# Machine-learning estimates for real and hypothetical materials

ML-DFT (r2SCAN) gives Ag₂SnF₄ (I4/mmm, #139) an electron-polaron binding energy Eb of 136 meV.